Estimates, from a fitted model

For each compound: ML-estimated lattice parameter [Angstrom]; ML-estimated bulk modulus [GPa]; ML-estimated Debye temperature [K]; ML-estimated isotropic shear modulus [gigapascals]; ML-estimated room-temperature thermal conductivity [W/mK]
I4/mmm SrCo1.83Ni0.17As2 3.964 65 260 36.7 12.1
Fm-3m AgCeTl2 7.39 57 150 21.0 12.0
P63/mmc Ba3Ir2KO9 6.154 80 280 32.5 1.44
P32 F4RbYb 7.29 47 270 23.9 1.89
I-4 LiSiLaO4 6.52 110 510 57 3.42
Fm-3m Fe3Si0.84P0.16 7.35 170 460 79 10.0
P4/mmm Ca0.2Mg0.2La1.25Ba1.35Co3O7.1 3.822 120 380 62 3.09
C14 HoOs2 5.471 220 270 79 10.5
P6/mmm Ru0.2Ir0.8FeCo3B 7.56 250 400 94 12.7
P42/mnm Cs2H4Pd 7.16 11 140 5.1 1.49
Fm-3m AgPdZn2 5.252 120 240 32.7 113
R-3 Cl18Nb6PTl2 10.61 29 190 14.3 1.19
Fm-3m CsY3F10 7.99 73 360 37.0 2.41
I4/mmm Mg1.57Sm0.43ZnO4 6.240 140 540 72 3.29
P-62m Dy0.9Er0.1AgGe 7.57 90 300 54 1.57
I4mm ErZnAl3 4.243 80 390 51 32.0